# Machine-learning estimates for real and hypothetical materials

- rhombohedral Re$_{3}$AlO$_{12}$ (R3m): ML-r²SCAN electronic contribution to the dielectric constant from r2SCAN 2.7
- orthorhombic GaAc$_{3}$S$_{6}$ (P2$_{1}$2$_{1}$2): ML-r²SCAN electronic contribution to the dielectric constant from r2SCAN 5.9
- Mg3Se2S (P63/mmc): ML-r²SCAN electronic contribution to the dielectric constant from r2SCAN 5.5
- SrGa2Sb2O (Pmn21): ML-r2SCANh optical permittivity ε$_{opt}$ 9
- BeHgGe2P4 (P21): ML-r²SCAN electronic contribution to the dielectric constant from r2SCAN 12
- ErTe3As2Ir2O14 (R3m, No. 160): ML-HSE optical permittivity ε$_{opt}$ 4.5
- monoclinic HgMg$_{7}$SeS$_{7}$ (C2/c): ML-HSE optical permittivity ε$_{opt}$ 5.5
- tetragonal ZnBe$_{2}$Li$_{3}$As$_{3}$ (P4$_{1}$22): ML-HSE06+D3 optical permittivity ε$_{opt}$ 9
- orthorhombic BeBa$_{4}$Si$_{10}$O$_{25}$ (Ccc2): ML-r²SCAN electronic contribution to the dielectric constant from r2SCAN 2.6
- CsZnFe2Ag2F10 (C2/c): ML-HSE optical permittivity ε$_{opt}$ 2.7
- Hf3Ti4GeO16 (P2/c): ML-r²SCAN optical permittivity ε$_{opt}$ 5.3
- tetragonal Be$_{3}$As$_{2}$ (I$\bar{4}$2d): ML-HSE optical permittivity ε$_{opt}$ 10
- orthorhombic CdAg$_{2}$GeS$_{4}$ (Pmn2$_{1}$): ML-HSE06, on the structure from r2SCAN ion-clamped dielectric constant from the HSE06 hybrid functional 5.7
- rhombohedral AlLaO$_{3}$ (R$\bar{3}$c): ML-r²SCAN optical permittivity ε$_{opt}$ 4.4
- orthorhombic Nb$_{2}$SrO$_{6}$ (Pbam): ML-r²SCAN optical permittivity ε$_{opt}$ 4.8
- trigonal VNa$_{6}$Cs$_{3}$P$_{2}$O$_{12}$ (P3): ML-r²SCAN optical permittivity ε$_{opt}$ 2.6